# ML estimates for materials that may not exist (not calculations)

ML-r2SCAN with HSE06 band edges run on TiRu/F-terminated diamond(110) metal-semiconductor junction (remark: this method failed a lab check) finished: n-type barrier height = 1.30 eV
ML-GW (G₀W₀@HSE06) run on Cd2Cu2Pt2Se3S3 (space group P-1, #2) finished: predicted bandgap energy = 0.95 eV
ML-r2SCAN+rVV10 run on double-layer TaFeTe3 (remark: this method failed a lab check) finished: work of separation = 0.334 J m-2
ML-r2SCAN+rVV10 with HSE06 band edges run on P42/mnm IrO2(100) on P-3m1 CaMg2N2(10-11) (remark: this method failed a lab check) finished: n-type barrier height = 2.48 eV
ML-r2SCAN run on amorphous Mg57As43 oxynitride with 24% N (remark: a learned potential made the glass) finished: formation energy = -2.07 eV per atom
ML-r2SCAN run on Zr13In2 (space group P-1, #2) finished: free-carrier plasma frequency = 1.92 eV
ML-r2SCAN run on VMnFeGe (space group F-43m, #216), neutral Ge vacancy, at the Ge-rich extreme finished: formation energy = 2.58 eV
ML-r2SCAN+rVV10 run on CuTeSe(100) surface (space group P213, #198) finished: E_surf = 0.37 J m-2
ML-r2SCAN+rVV10 run on Ba3Ag3Au2(10-10) surface (space group P-62m, #189) finished: E_surf = 0.70 J m-2
ML-r2SCAN+rVV10 run on GeSb2 (space group P4/nmm, #129) finished: formation enthalpy = 0.15 eV per atom
ML-r2SCAN run on SrAgVO4 (space group P21/m, #11) finished: high-frequency dielectric constant = 3.81
ML-r2SCAN+rVV10 run on monolayer WS2 on a Cd(0001) electrode finished: rigid work of separation = 0.44 J m-2
ML-r2SCAN run on Sc3Cu(001) surface (space group Pnma, #62) finished: E_surf = 1.48 J m-2
ML-r2SCAN+rVV10 with HSE06 band edges run on Co2FeAl(111) contact on La2SiO5(010) (remark: this method failed a lab check) finished: n-type barrier height = 2.13 eV
ML-r2SCAN run on Nb3GeC2(10-10) surface (space group P63/mmc, #194) finished: r2SCAN-calculated hydrogen adsorption energy ΔE_H = -0.13 eV
ML-r2SCAN run on LaNi3/Si(100) metal-semiconductor junction finished: interfacial energy = -0.85 J m-2